Surrogate-model predictions for possibly hypothetical materials

crystal	functional	interface energy [J/m²]
CdSe(000$\bar{1}$)–BaGe interface	ML-DFT-r2SCAN	-1.65
AlGaN$_2$(10$\bar{1}$0)–Ta$_2$Ni interface	ML-DFT-r2SCAN	1.21
PdGa on Cd2SeTe(001)	ML-DFT-r2SCAN	0.87
6H-SiC(000$\bar{1}$)–LaRu$_2$ interface	ML-DFT-r2SCAN	0.61
GaP(110)–Pd$_2$B interface	ML-DFT-r2SCAN	0.61
InAs(001)–HfNi$_2$Ga interface	ML-DFT-r2SCAN	0.48
6H-SiC(0001)–Ti$_3$Ga interface	ML-DFT-r2SCAN	0.37
AuCu on SiGe(001)	ML-DFT-r2SCAN	0.64
Si(111)–Cu$_2$Sb interface	ML-DFT-r2SCAN	0.51
4H-SiC(000$\bar{1}$)–YZn$_{12}$ interface	ML-DFT-r2SCAN	1.86
β-Ga$_2$O$_3$(100)–Zr$_2$Pd interface	ML-DFT-r2SCAN	-3.59
Ti3Cu4 on AlGaAs2(001)	ML-DFT-r2SCAN	-0.06
ZnO(0001)–NbAu$_2$ interface	ML-DFT-r2SCAN	-0.08
Cd$_2$SeTe(001)–VSi$_2$ interface	ML-DFT-r2SCAN	1.62
YPt3 on AlSb(110)	ML-DFT-r2SCAN	-0.21
Ge(110)–PtPb$_4$ interface	ML-DFT-r2SCAN	0.59